Surrogate-model predictions

- orthorhombic LaRhO₃(110) covered by hexagonal Ti(101̄1): surrogate r²SCAN+rVV10 (remark: this method failed a lab check: work of separation) work of separation 5.55 J/m²
- tetragonal WO₃(001) covered by hexagonal NbB₂(0001): surrogate r²SCAN+rVV10 (remark: this method failed a lab check: work of separation) work of separation 2.4 J/m²
- I4/mmm Ba2ZrO4(001) on C2/m AlNbO4(001): surrogate r²SCAN+rVV10 work of separation 0.73 J/m²
- cubic CuBr(111)A covered by cubic ZnSe(111)A: surrogate r²SCAN+rVV10 work of separation 0.96 J/m²
- P6/mmm LaGa2(10-11) on P-62m SrP(10-10): surrogate r²SCAN+rVV10 (remark: this method failed a lab check: work of separation) work of separation 1.43 J/m²
- P42/nmc HfO2(100) on I-42m NiSi3P4(100): surrogate r²SCAN+rVV10 work of separation 0.75 J/m²
- tetragonal SrWO₄(001) covered by rhombohedral CdCN₂(011̄2): surrogate r²SCAN+rVV10 work of separation 0.61 J/m²
- triclinic CaGe₂O₅(010) covered by cubic YRh₂(111): surrogate r²SCAN+rVV10 (remark: this method failed a lab check: work of separation) work of separation 1.63 J/m²
- Pm-3m AuZn(110) on Fm-3m NiSi2(111): surrogate r²SCAN+rVV10 work of separation 2.21 J/m²
- orthorhombic ZnAs(010) covered by orthorhombic CoB(110): surrogate r²SCAN+rVV10 (remark: this method failed a lab check: work of separation) work of separation 2.34 J/m²
- cubic ZrO₂(111) covered by cubic Mo₃Si(111): surrogate r²SCAN+rVV10 (remark: this method failed a lab check: work of separation) work of separation 2.04 J/m²
- orthorhombic Ba₂ZnBi₂(110) covered by tetragonal AgAlSe₂(101): surrogate r²SCAN+rVV10 work of separation 0.72 J/m²
- orthorhombic NiSi(001) covered by hexagonal MoC(101̄1): surrogate r²SCAN+rVV10 work of separation 3.75 J/m²
- R-3c LaCuO3(10-14) on Pm-3m ThTe(110): surrogate r²SCAN+rVV10 work of separation 5.87 J/m²
- cubic YPt₃(111) covered by hexagonal Tc(0001): surrogate r²SCAN+rVV10 work of separation 4.03 J/m²
- orthorhombic CoAsS(100) covered by cubic Co(111): surrogate r²SCAN+rVV10 (remark: this method failed a lab check: work of separation) work of separation 2.3 J/m²